Estimated by a model fitted to DFT

[ML-predicted r²SCAN+rVV10] NaInS2(10-14) on a BiI3(01-12) substrate: work of separation = 0.35 J/m²
[ML-predicted r²SCAN+rVV10] TbZn(111) on a cubic CuI(110) substrate (remark: this method failed a lab check: work of separation): work of separation = 1.83 J/m²
[ML-predicted r²SCAN+rVV10] TiAlN2(001) [rock salt (100)] on a Gd3BiO3(20-1) substrate (remark: this method failed a lab check: work of separation): work of separation = 1.65 J/m²
[ML-predicted r²SCAN+rVV10] BeSiN2(100) on a PbO(100) substrate: work of separation = 0.87 J/m²
[ML-predicted r²SCAN+rVV10] BaF2(111) on a ScN(100) substrate: work of separation = 0.53 J/m²
[ML-predicted r²SCAN+rVV10] P-421c Pd4Se(001) on Fm-3m DyH2(110): work of separation = 3.08 J/m²
[ML-predicted r²SCAN+rVV10] NdZn(100) on an YGa2(11-20) substrate: work of separation = 2.29 J/m²
[ML-predicted r²SCAN+rVV10] In(101) on an Ac(110) substrate: work of separation = 1.9 J/m²
[ML-predicted r²SCAN+rVV10] Ag2F(10-10) on a Zr3O(10-11) substrate: work of separation = 3.74 J/m²
[ML-predicted r²SCAN+rVV10] Cu(111) on a NiB(010) substrate: work of separation = 3.07 J/m²
[ML-predicted r²SCAN+rVV10] Cu(111) on a MgI2(0001) substrate (remark: this method failed a lab check: work of separation): work of separation = 0.34 J/m²
[ML-predicted r²SCAN+rVV10] Al(100) on a Ba2ZnN2(001) substrate (remark: this method failed a lab check: work of separation): work of separation = 1.18 J/m²
[ML-predicted r²SCAN+rVV10] I4/mcm Cr5B3(001) on Pm-3m TbHg(110): work of separation = 3.64 J/m²
[ML-predicted r²SCAN+rVV10] HoTl(100) on a Ca3AsN(100) substrate (remark: this method failed a lab check: work of separation): work of separation = 1.69 J/m²
[ML-predicted r²SCAN+rVV10] Pmc21 AlInN2(100) [wurtzite (11-20)] on Pnma Sb2Se3(100): work of separation = 0.64 J/m²
[ML-predicted r²SCAN+rVV10] SrHBr(001) on a Sr3Ti2O7(001) substrate: work of separation = 0.26 J/m²
[ML-predicted r²SCAN+rVV10] Na(100) on a TaS2(0001) substrate: work of separation = 1.46 J/m²
[ML-predicted r²SCAN+rVV10] Nb3Al2C(100) on a NiAl(110) substrate: work of separation = 3.22 J/m²
[ML-predicted r²SCAN+rVV10] Fe(110) on a PdAs2(100) substrate: work of separation = 2.79 J/m²
[ML-predicted r²SCAN+rVV10] ZrS2(0001) on a PrCuS2(001) substrate: work of separation = 0.37 J/m²
[ML-predicted r²SCAN+rVV10] I4/mcm Zr2Ni(211) on P-3m1 CaZn2P2(0001) (remark: this method failed a lab check: work of separation): work of separation = 2.81 J/m²
[ML-predicted r²SCAN+rVV10] I4/m Ti5Te4(110) on P42/mnm CrO2(100): work of separation = 1.78 J/m²
[ML-predicted r²SCAN+rVV10] MoO3(100) on a Sr2PdO3(001) substrate: work of separation = 0.84 J/m²
[ML-predicted r²SCAN+rVV10] Im-3m Na(100) on Fm-3m Ir2P(100): work of separation = 1.9 J/m²
[ML-predicted r²SCAN+rVV10] Mo2N(001) on a ZrNi3(10-10) substrate: work of separation = 3.8 J/m²
[ML-predicted r²SCAN+rVV10] TaO2(101) on a VRh3(110) substrate: work of separation = 3.16 J/m²
[ML-predicted r²SCAN+rVV10] AlAs(110) on an InP(100) substrate: work of separation = 1.19 J/m²
[ML-predicted r²SCAN+rVV10] I41md TaP(103) on Im-3m V(100): work of separation = 4.18 J/m²
[ML-predicted r²SCAN+rVV10] P-4m2 AlGaAs2(100) [zincblende (110)] on R-3m B(11-20): work of separation = 1.63 J/m²
[ML-predicted r²SCAN+rVV10] MnS(100) on a BaTiF6(10-10) substrate: work of separation = 0.6 J/m²
[ML-predicted r²SCAN+rVV10] P63/mmc AuSn(0001) on Pm-3m ThRh3(111): work of separation = 2.69 J/m²
[ML-predicted r²SCAN+rVV10] Au(001) on Mg-ended MgB2(0001) (aluminium diboride structure) (remark: this method has passed no lab check, and failed one on pairs that react): work of separation = 3.12 J/m²